Estimates for ideal, clean interfaces

At the ML-r²SCAN+rVV10 level, CeO2 (110) with a CuZn (110) overlayer (remark: this method failed a lab check: a work of adhesion's change between two substrates) shows an ideal work of separation of 1.43 J/m². At the ML-r²SCAN+rVV10 level, tetragonal ZnGeAs2 (110) on top of tetragonal CdZnTe2 (100) [zincblende (110)] shows an ideal work of separation of 0.49 J/m². At the ML-r²SCAN+rVV10 level, Fm-3m Al(111) on R-3 MgPdF6(01-12) (remark: this method failed a lab check: work of separation) shows an ideal work of separation of 4.09 J/m². According to ML-r²SCAN+rVV10, cubic ZrB12 (111) on top of fluorite-type NiSi2 (111) has an ideal work of separation of 2.79 J/m². According to ML-r²SCAN+rVV10, trigonal Ta2C (01-11) on top of rhombohedral CuInO2 (01-12) (remark: this method failed a lab check: work of separation) has an ideal work of separation of 2.38 J/m². At the ML-r²SCAN+rVV10 level, Sn-terminated SrSnO3 (010) with a Ba (110) overlayer (remark: this method failed a lab check: a work of adhesion's change between two substrates) shows an ideal work of separation of 2.82 J/m². At the ML-r²SCAN+rVV10 level, orthorhombic Pd2B (101) on top of trigonal SnSe2 (0001) (remark: this method failed a lab check: work of separation) shows an ideal work of separation of 0.87 J/m². According to ML-r²SCAN+rVV10, Fm-3m Ir2P(111) on R-3m GeSb2Te4(0001) (remark: this method failed a lab check: work of separation) has an ideal work of separation of 1.21 J/m². According to ML-r²SCAN+rVV10, hexagonal WC (11-20) on top of cubic BaF2 (111) (remark: this method failed a lab check: work of separation) has an ideal work of separation of 0.85 J/m². At the ML-r²SCAN+rVV10 level, fluorite-type PrH2 (110) on top of tetragonal Hf3Ge2 (100) shows an ideal work of separation of 1.83 J/m². At the ML-r²SCAN+rVV10 level, I41/a SrMoO4(101) on I4/mmm Ca4As2O(101) shows an ideal work of separation of 0.8 J/m². According to ML-r²SCAN+rVV10, hexagonal Ta2AlC (0001) on top of orthorhombic Mo2C (010) has an ideal work of separation of 5.39 J/m².